Crystal & Symmetry & Case & Method & Remark & Result \\
\hline
amorphous Si72Ti28 oxynitride with 37% N & - & - & ML-r2SCAN+rVV10 & a learned potential made the glass & formation energy -2.27 eV/atom \\
Ba$_{3}$SbN & #194 & neutral nitrogen-site vacancy (V$_{\mathrm{N}}$), under nitrogen-rich conditions & ML-DFT (r2SCAN) & - & defect formation enthalpy ΔH$_{f}$ 2.75 eV \\
Na$_{3}$VH$_{6}$(010) surface & #14 & - & ML-r2SCAN+rVV10 & - & VBM depth below vacuum 3.45 eV \\
C$_{4}$H$_{10}$INO & #14 & - & ML-DFT (r2SCAN) & - & static dielectric constant ε$_{0}$ 4.50 \\
SrY2S2F4 & I4/mmm & - & ML-DFT (r2SCAN) & - & static dielectric constant ε$_{0}$ 13.6 \\
Ga$_{83}$Nb$_{17}$ amorphous alloy & - & - & ML-r2SCAN+rVV10 & a learned potential made the glass & ρ 6.70 g/cc \\
SrW$_{2}$O$_{6}$(SeO$_{3}$) & #4 & - & ML-GW (G0W0@HSE06) & - & estimated electronic band gap 5.59 eV \\
thorium(IV) nitride (0001) (R$\bar{3}$m) grown on aluminum arsenide (110) (F$\bar{4}$3m) & - & - & ML-r2SCAN+rVV10 with HSE06 band edges & - & ΔE$_{v}$ (Th$_{3}$N$_{4}$ relative to AlAs) -0.50 eV \\